Crystal & Space group & Method & Interband ε2 (5 eV) \\
\hline
RhHg & P4/mmm, #123 & ML-r2SCAN & 7.17 \\
BaZn₂ & Fd-3m, #227 & ML-r2SCAN & 4.07 \\
Sc₂Al₇TcPd₄Ru₂ & P2/m, #10 & ML-r2SCAN & 7.98 \\
Sc2Co3Al & P63/mmc & ML-r2SCAN & 6.76 \\